Formula & Method & Remark & E-modulus [GPa] \\
\hline
amorphous Te–Hf–O–N (25.5 at.% Te, 9.9 at.% Hf, 51.6 at.% O and 12.9 at.% N) & ML-r²SCAN+rVV10 & a learned potential made the glass & 64 \\
amorphous Zr70Hf18La12 oxynitride with 80% N & ML-r²SCAN+rVV10 & a learned potential made the glass & 140 \\
amorphous GeSiSeS (atomic ratio Ge:Si:Se:S = 7:12:21:60) & ML-r²SCAN+rVV10 & a learned potential made the glass & 11 \\
amorphous Ni69B12Co19 & ML-r²SCAN & a learned potential made the glass; the modulus is about 15% above a fully relaxed glass's & 133 \\
amorphous La20.9Al15.8Zr2.8O60.6 & ML-r²SCAN+rVV10 & a learned potential made the glass & 93 \\
amorphous Sn18.5In17.8O63.7 & ML-r²SCAN+rVV10 & a learned potential made the glass & 118 \\
amorphous Ta27.5Na2.4O70.1 & ML-r²SCAN+rVV10 & a learned potential made the glass & 88 \\
amorphous Si–Mg–O–N (33.8 at.% Si, 5.5 at.% Mg, 35.8 at.% O and 24.9 at.% N) & ML-r²SCAN+rVV10 & a learned potential made the glass & 142 \\
amorphous In24.3Ge13.1O62.6 & ML-r²SCAN+rVV10 & a learned potential made the glass & 97 \\
amorphous Bi23.6Y8.5Hf6.6O61.3 & ML-r²SCAN+rVV10 & a learned potential made the glass & 62 \\
amorphous Ge17Sb19Se34Te30 & ML-r²SCAN+rVV10 & a learned potential made the glass & 19 \\
amorphous Ti22.2Mg16.7O61.1 & ML-r²SCAN+rVV10 & a learned potential made the glass & 125 \\